A fitted model's guesses for known or invented materials

ML-DFT (r2SCAN) run on Rh6ZnAs4 (P-6m2) finished: reflectance at a wavelength of 550 nm = 49.5 %
ML-DFT (r2SCAN) run on TaAlSi (Fdd2) finished: reflectance at a wavelength of 550 nm = 47.6 %
ML-DFT (r2SCAN) run on Zr2AuZn3 (Fmmm) finished: reflectance at a wavelength of 550 nm = 56.5 %
ML-DFT (r2SCAN) run on Y5Zn2Si2 (Cmce) finished: reflectance at a wavelength of 550 nm = 46.2 %
ML-DFT (r2SCAN) run on Ca2Rh4Ga3Ge (P-4m2) finished: reflectance at a wavelength of 550 nm = 59.9 %
ML-DFT (r2SCAN) run on CaSc2Cu4Al4 (P3m1) finished: reflectance at a wavelength of 550 nm = 54.5 %
ML-DFT (r2SCAN) run on Sr2AlSnIr (P-1) finished: reflectance at a wavelength of 550 nm = 44.9 %
ML-DFT (r2SCAN) run on AgZrAl11 (C2/m) finished: reflectance at a wavelength of 550 nm = 76.2 %
ML-DFT (r2SCAN) run on RuRhPd2 (R3m) finished: reflectance at a wavelength of 550 nm = 75.4 %
ML-DFT (r2SCAN) run on Zr2RuGe2 (C2/m) finished: reflectance at a wavelength of 550 nm = 49.1 %
ML-DFT (r2SCAN) run on Y5AuMg4 (P4/mmm) finished: reflectance at a wavelength of 550 nm = 51.9 %
ML-DFT (r2SCAN) run on BaAg3Ga2 (C2/m) finished: reflectance at a wavelength of 550 nm = 62.8 %
ML-DFT (r2SCAN) run on CaScIrO6 (Pm-3) finished: reflectance at a wavelength of 550 nm = 35.5 %
ML-DFT (r2SCAN) run on Mo2Rh6Pt (P4/ncc) finished: reflectance at a wavelength of 550 nm = 73.3 %
ML-DFT (r2SCAN) run on Y4SiSnMg (Cmcm) finished: reflectance at a wavelength of 550 nm = 46.4 %
ML-DFT (r2SCAN) run on TaGeCr4 (F-43m) finished: reflectance at a wavelength of 550 nm = 63.7 %
ML-DFT (r2SCAN) run on TiNi2Hf2 (Pmn21) finished: reflectance at a wavelength of 550 nm = 53.0 %
ML-DFT (r2SCAN) run on Ti6Ga2Ni18Ge11Pt16 (P-6) finished: reflectance at a wavelength of 550 nm = 56.1 %
ML-DFT (r2SCAN) run on La3Ag4Zn7 (C2/m) finished: reflectance at a wavelength of 550 nm = 65.0 %
ML-DFT (r2SCAN) run on Ba5SrCa6Mg4Pt4 (Cmmm) finished: reflectance at a wavelength of 550 nm = 57.7 %
ML-DFT (r2SCAN) run on Pd12Sn3Sb (P4/mmm) finished: reflectance at a wavelength of 550 nm = 66.8 %
ML-DFT (r2SCAN) run on Ca4ZrMo3As8 (R-3m) finished: reflectance at a wavelength of 550 nm = 37.9 %
ML-DFT (r2SCAN) run on Au4ZrZn5 (P4/mmm) finished: reflectance at a wavelength of 550 nm = 58.6 %
ML-DFT (r2SCAN) run on Ca3GaGePd9 (Immm) finished: reflectance at a wavelength of 550 nm = 54.3 %
ML-DFT (r2SCAN) run on Sc2OAl3 (C2/c) finished: reflectance at a wavelength of 550 nm = 54.3 %
ML-DFT (r2SCAN) run on Ba13B66 (P4/mmm) finished: reflectance at a wavelength of 550 nm = 27.1 %
ML-DFT (r2SCAN) run on MgMnGe (C2/m) finished: reflectance at a wavelength of 550 nm = 51.6 %
ML-DFT (r2SCAN) run on RuB2Te6 (C2/m) finished: reflectance at a wavelength of 550 nm = 41.2 %
ML-DFT (r2SCAN) run on PdSnGe2 (P2_1/m) finished: reflectance at a wavelength of 550 nm = 64.9 %
ML-DFT (r2SCAN) run on U2Au3 (P-3m1) finished: reflectance at a wavelength of 550 nm = 55.1 %
ML-DFT (r2SCAN) run on LaRh2Al3 (Cmcm) finished: reflectance at a wavelength of 550 nm = 51.4 %
ML-DFT (r2SCAN) run on Ti3Nb2Sn (Cmmm) finished: reflectance at a wavelength of 550 nm = 54.3 %